According to an ML model of an optimally tuned hybrid with spin-orbit coupling, NaSr3SbO6 [R-3c] has an estimated band gap E$_{g}$ of 5.94 eV.
According to ML-r2SCAN meta-GGA, MgWMo2N6 [R3m] (at 300 K) has a lattice thermal conductivity without isotope scattering of 93 W/(m·K).
At the ML-r²SCAN on a learned potential's paths level, S migration by the interstitial mechanism in Be2Zn3CdS6 [Imma] (path: the easiest) shows a migration energy ΔE$_{m}$ of 0.50 eV.
According to ML-r2SCAN meta-GGA, crystalline WYC2 on amorphous ZrO2 (remark: a learned potential made the glass) has an unrelaxed work of adhesion of 2.89 J/m².
At the ML-r²SCAN on a learned potential's paths level, nitrogen vacancy diffusion in zirconium nitride (Zr$_{2}$N) [P$\bar{3}$1m] (path: the easiest) shows a migration energy ΔE$_{m}$ of 2.71 eV.
According to an ML model of a dielectric-dependent hybrid + SOC, the β-Al$_{0.5}$In$_{0.25}$Ga$_{1.25}$O$_{3}$/β-Al$_{1.5}$Ga$_{0.5}$O$_{3}$ heterojunction, coherently strained to ($\bar{2}$01)-oriented β-Ga$_{2}$O$_{3}$ (remark: this method failed a lab check) has an E$_{v}$(β-Al$_{0.5}$In$_{0.25}$Ga$_{1.25}$O$_{3}$) - E$_{v}$(β-Al$_{1.5}$Ga$_{0.5}$O$_{3}$) of 0.52 eV.
At the ML-HSE06 hybrid DFT level, NaSi$_{3}$AgWO$_{10}$ [P312] shows an electronic part of the relative permittivity (ε$_{el}$) of 3.01.
According to ML-r²SCAN+rVV10 with HSE06 band edges, antifluorite K$_{2}$Te(110) on orthorhombic Sr$_{2}$Si(001) has an E$_{v}$(K$_{2}$Te) - E$_{v}$(Sr$_{2}$Si) of -2.28 eV.
According to ML-r²SCANh, Mg8Zn8Si16PAs31 [P1] has a ΔE$_{f}$ of -0.36 eV atom⁻¹.
According to ML-r2SCAN meta-GGA, the interface between YIr$_{2}$ and GaP(001) has an interface energy per unit area of 0.31 J/m².
At the ML-r2SCAN meta-GGA level, the (1 1 $\bar{1}$) surface plane of calcium gallium oxide (Ca$_{2}$Ga$_{2}$O$_{5}$) [P2$_{1}$/c] shows a surface energy γ of 1.04 J/m².
At the ML-r²SCAN+D4 level, Sn$_{6}$Sc$_{4}$Te$_{2}$S$_{3}$ [P4/nmm] shows a ΔE$_{f}$ of -1.04 eV atom⁻¹.
According to ML-HSE06 hybrid DFT, Cs2GeCl6 [Fm-3m] has an electronic part of the relative permittivity (ε$_{el}$) of 2.80.
At the ML-r2SCAN meta-GGA level, CaNi2RhGa4 [R-3m] shows a ΔE$_{f}$ of -0.48 eV atom⁻¹.
According to ML-r2SCAN meta-GGA, the (100) surface of NaBa2VO5 [I4/mcm] has an IP of 3.55 eV.
According to ML-r2SCAN meta-GGA, the (1 0 3) surface plane of strontium chromium tungsten oxide (Sr$_{2}$CrWO$_{8}$) [I$\bar{4}$] has an IP of 6.94 eV.